Formula  Functional  Remark  Interfacial work of separation [J/m²]
film of HfGe₂(021) [Cmcm] on AlF₃(0001) [R3̄c]  ML-r2SCAN+rVV10  this method failed a lab check  0.75
film of RbCl(110) [Fm3̄m] on TiO₂(112) [I4₁/amd]  ML-r2SCAN+rVV10  this method failed a lab check  0.36
Pm-3m PrB6(111) on P212121 BaSiO3(001)  ML-r2SCAN+rVV10  this method failed a lab check  0.74
film of ScPt₃(111) [Pm3̄m] on TlF(100) [Pbcm]  ML-r2SCAN+rVV10  this method failed a lab check  0.86
film of Si₂N₂O(110) [Cmc2₁] on HfS₂(0001) [P3̄m1]  ML-r2SCAN+rVV10  this method failed a lab check  0.35
film of MgO(100) [Fm3̄m] on MnO₂(100) [P4₂/mnm]  ML-r2SCAN+rVV10  this method failed a lab check  0.99
Fm-3m SnTe(100) on P63/mmc Zr(0001)  ML-r2SCAN+rVV10  this method failed a lab check  2.45
film of TlI(010) [Cmcm] on ZnS(100) [F4̄3m]  ML-r2SCAN+rVV10  this method failed a lab check  0.42
film of CoAl(110) [Pm3̄m] on BaNb₇O₉(001) [P4/mmm]  ML-r2SCAN+rVV10  this method failed a lab check  1.45
film of Ni₃Sn₄(100) [C2/m] on HoMg(100) [Pm3̄m], coincidence cell 2  ML-r2SCAN+rVV10  this method failed a lab check  3.38
I4/mmm Ca4Bi2O(001) on R-3m B(11-20)  ML-r2SCAN+rVV10  this method failed a lab check  1.55
film of GaF₃(112̄0) [R3̄c] on MgTe(101̄0) [P6₃mc], coincidence cell 2  ML-r2SCAN+rVV10  this method failed a lab check  1.11
film of As₂Te₃(001) [C2/m] on AgCl(110) [Fm3̄m]  ML-r2SCAN+rVV10  this method failed a lab check  0.50
film of LaAlO₃(0001) [R3̄c] on SiO₂(101) [I4̄2d]  ML-r2SCAN+rVV10  this method failed a lab check  2.61
P63/mmc Zr(0001) on Pmc21 AlInN2(110) [wurtzite (10-10)]  ML-r2SCAN+rVV10  this method failed a lab check  3.74
film of Ag₂BaS₂(0001) [P3̄m1] on TaIr₃(110) [Pm3̄m], coincidence cell 3  ML-r2SCAN+rVV10  this method failed a lab check  2.53
film of Rh(110) [Fm3̄m] on B₆As(101̄1) [R3̄m]  ML-r2SCAN+rVV10  this method failed a lab check  3.75
film of Ni(100) [Fm3̄m] on AlInAs₂(001) [P4̄m2] [zincblende (100)]  ML-r2SCAN+rVV10  this method failed a lab check  2.36
Fm-3m Mg2Sn(111) on Pm-3m CsBr(110)  ML-r2SCAN+rVV10  this method failed a lab check  0.40
P63/mmc TiSe(10-10) on Fm-3m Cu(100), fit 2  ML-r2SCAN+rVV10  this method failed a lab check  1.68
film of Te(101̄0) [P3₁21] on CdAs₂(100) [I4₁22]  ML-r2SCAN+rVV10  this method failed a lab check  0.50
film of HfO₂(100) [P4₂/nmc] on GaN(112̄0) [P6₃mc]  ML-r2SCAN+rVV10  this method failed a lab check  1.61
I4/mmm MoSi2(001) on Pmn21 Cu2CdSiS4(010)  ML-r2SCAN+rVV10  this method failed a lab check  0.91
film of GaS(0001) [P6₃/mmc] on ZnCl₂(010) [Pna2₁]  ML-r2SCAN+rVV10  this method failed a lab check  0.15
film of PtS(101) [P4₂/mmc] on GaSe(0001) [P6₃/mmc]  ML-r2SCAN+rVV10  this method failed a lab check  0.39
film of RuAl(110) [Pm3̄m] on SrGa₄(101) [I4/mmm]  ML-r2SCAN+rVV10  this method failed a lab check  2.84
film of ZnSnSb₂(100) [I4̄2d] on Ga₇Te₁₀(011̄2) [R32]  ML-r2SCAN+rVV10  this method failed a lab check  0.58
film of Ta(110) [Im3̄m] on LaZn(110) [Pm3̄m]  ML-r2SCAN+rVV10  this method failed a lab check  2.96
F-43m CdS(110) on Fm-3m TmN(100)  ML-r2SCAN+rVV10  this method failed a lab check  0.70
film of BaCu₂O₂(100) [I4₁/amd] on LiB₃O₅(100) [Pna2₁]  ML-r2SCAN+rVV10  this method failed a lab check  0.94
film of TaSi₂(101̄1) [P6₄22] on GeO₂(100) [P4₂/mnm]  ML-r2SCAN+rVV10  this method failed a lab check  1.60
film of ScPtSb(100) [F4̄3m] on Ru(0001) [P6₃/mmc], coincidence cell 2  ML-r2SCAN+rVV10  this method failed a lab check  3.09